tetragonal sodium yttrium molybdate in I-4 was studied in ML-r2SCAN, where its electronic permittivity equals 3.98.

Within ML-r2SCAN, monoclinic Na2ZnNiO4 in P2/c is found to have an electronic permittivity of 6.05.

triclinic BaPd2SiSeS3 in P1 was studied in ML-r2SCAN, where its electronic permittivity equals 7.89.

Within ML-r2SCAN, hexagonal yttrium scandate in P63cm is found to have an electronic permittivity of 3.98.

YAl4As5 in Cmc21 was studied in ML-r2SCAN, where its electronic permittivity by r2SCAN equals 9.1.

monoclinic NiSn(PO4)2 in C2/m was studied in ML-r2SCAN, where its electronic permittivity equals 3.15.

tetragonal CaThP2 in I41/amd was studied in ML-r2SCAN, where its electronic permittivity by r2SCAN equals 11.7.

orthorhombic germanium selenide in Cmcm was studied in ML-HSE06, on the structure from rev-vdW-DF2, where its electronic permittivity in HSE06 equals 22.1.

Within ML-r2SCAN, monoclinic K3Na2NbAl2Ge2S10 in P21/c is found to have an electronic permittivity by r2SCAN of 4.52.

Within ML-r2SCAN, Ba3CaS4 in Pm-3m is found to have an electronic permittivity by r2SCAN of 4.55.

Within ML-PBEsol+U, orthorhombic Sr5Mo2Se10 in C2221 is found to have an electronic permittivity of 8.7.

monoclinic Cs2LiP2S6 in P21/c was studied in ML-HSE06, where its electronic permittivity equals 3.61.

Sr3MoO6 in C2/m was studied in ML-r2SCAN, where its electronic permittivity equals 4.23.

Within ML-r²SCAN and r²SCAN+rVV10, trigonal Fr3Sb2Cl9 in P-3m1 is found to have an electronic permittivity of 3.61.

RbCuFe(PO4)2 in P21/c was studied in ML-r²SCAN+U and HSE06, where its electronic permittivity equals 2.97.

Within ML-r2SCAN, triclinic potassium plumbite in P-1 is found to have an electronic permittivity of 3.52.

MgMoF5 in C2/c was studied in ML-HSE06, where its electronic permittivity equals 2.17.

Within ML-HSE06, orthorhombic LaLuO2Te in P212121 is found to have an electronic permittivity of 5.86.

Be6Al3CoH24 in C2/m was studied in ML-r2SCAN, where its electronic permittivity by r2SCAN equals 3.05.

Within ML-r2SCAN, orthorhombic Ag4Al2SbTe2I3 in Imm2 is found to have an electronic permittivity by r2SCAN of 6.69.

Within ML-r2SCAN, monoclinic Ca8PtGe15O40 in Cm is found to have an electronic permittivity by r2SCAN of 3.79.

Within ML-r2SCAN, monoclinic Li4(OH)3I in P21/m is found to have an electronic permittivity of 2.47.

Within ML-HSE06, Cd2Ge7Te16 in P-4b2 is found to have an electronic permittivity of 10.3.

Within ML-r²SCANh, BaCr3B3F17 in P1 is found to have an electronic permittivity of 2.01.

monoclinic InAlF4 in Cc was studied in ML-r2SCAN, where its electronic permittivity by r2SCAN equals 3.26.

rhombohedral Gd7Si8RuO26 in R3 was studied in ML-HSE06, where its electronic permittivity equals 3.35.

trigonal Cs24Pr8RhTl15O48 in P3m1 was studied in ML-r2SCAN, where its electronic permittivity by r2SCAN equals 4.17.

orthorhombic KFeAlH6 in Imma was studied in ML-r2SCAN, where its electronic permittivity by r2SCAN equals 4.37.

Within ML-r2SCAN, orthorhombic ZrSiC2 in Pna21 is found to have an electronic permittivity of 10.3.

Within ML-HSE06, monoclinic DyCuW2O8 in Cc is found to have an electronic permittivity of 4.67.

monoclinic La2PN in P2/c was studied in ML-r2SCAN, where its electronic permittivity equals 11.1.

6H-perovskite Ba3HoRu2O9 was studied in ML-HSE06, where its electronic permittivity equals 5.48.